Machine-learning estimates, not calculations

formula & functional & remark & ideal work of separation [J m-2] \\
\hline
α-MoB(001) deposited on cubic lanthanum tristannide (110) & estimated r2SCAN+rVV10 & - & 2.07 \\
cubic HfRu(100) deposited on cubic barium stannate (100) & estimated r2SCAN+rVV10 & this method failed a lab check: work of separation & 3.85 \\
rhombohedral boron subarsenide (0001) deposited on trigonal calcium magnesium nitride (0001) & estimated r2SCAN+rVV10 & - & 1.91 \\
orthorhombic GaO2H(100) deposited on orthorhombic aluminum tetraoxycarbide (010) & estimated r2SCAN+rVV10 & - & 1.09 \\
β-ThCl4(101) deposited on rock-salt lithium fluoride (100) & estimated r2SCAN+rVV10 & - & 0.22 \\
spinel magnesium scandium sulfide (110) deposited on orthorhombic La2TiO5(001) & estimated r2SCAN+rVV10 & - & 1.21 \\
rhombohedral thallium antimony telluride (01-12) deposited on tetragonal praseodymium oxytelluride (101) & estimated r2SCAN+rVV10 & - & 0.47 \\
cubic indium antimonide (110) deposited on antifluorite sodium oxide (110) & estimated r2SCAN+rVV10 & - & 0.78 \\
CsCl-type SmRh(100) deposited on CsCl-type TmTl(110) & estimated r2SCAN+rVV10 & - & 3.11 \\
I4/mcm RbN3(112) on C2/m Al2O3(100) & estimated r2SCAN+rVV10 & - & 0.65 \\
rhombohedral antimony telluride (0001) deposited on rhombohedral RbSmSe2(0001) & estimated r2SCAN+rVV10 & - & 0.31 \\
monoclinic Ni3Sn4(001) deposited on rhombohedral LiPb(11-20) & estimated r2SCAN+rVV10 & - & 1.27 \\
P63/mmc RhTe(10-10) on Fm-3m ScSe(100) & estimated r2SCAN+rVV10 & - & 1.13 \\
zinc-blende aluminum antimonide (100) deposited on cubic sodium bromide (100) & estimated r2SCAN+rVV10 & - & 0.29 \\
R-3m Bi4Se3(0001) on P6/mmm ScB2(11-20) & estimated r2SCAN+rVV10 & - & 1.8 \\
platinum(111) deposited on nickel monosilicide (011) & estimated r2SCAN+rVV10 & this method has passed no lab check, and failed one on pairs that react & 4.05 \\